Estimated by a model fitted to DFT

compound  space group  case  functional  energy lowering upon pairing, S_C(+2) + Se_C(0) → S_C–Se_C(+2) [eV]
4H-SiC  P63mc  S substituting for C paired with Se in place of one C atom  ML-HSE06  0.09